Properties predicted by machine learning for possibly hypothetical materials (not first-principles results):

## RbLi2AsS4 [I-42m]
ML-DFT (r2SCAN) results
electronic permittivity by r2SCAN: 3.91

## CdSrPdO3 [Imm2]
ML-hybrid DFT (HSE06) results
electronic permittivity: 5.02

## Tl3LaS3 [R-3]
ML-DFT (r2SCAN) results
electronic permittivity by r2SCAN: 7.08

## Cs2GaTc(CN)6 [Fm-3m]
ML-DFT (r2SCAN) results
electronic permittivity by r2SCAN: 3.49